formula; space group; case; method; E_vac − E_VBM [eV]
NiCdTl₂F₆; Fm3̄m, no. 225; (221) facet; ML-r2SCAN+U+rVV10; 6.64
La₂SrGeO₆; P2₁/c, no. 14; (100) facet; ML-r2SCAN+rVV10; 4.89